A fitted model's guesses for materials that may not exist:

With ML-r²SCAN, we obtain for ZnRh₃Sr₂P₄ (P-4m2) a reflectance (550 nm) of 44.1 %.
Calculations on PdSrO₃ (P6₃cm) with ML-r²SCAN shifted to the HSE06 gap yield a birefringence at 589 nm of 0.36.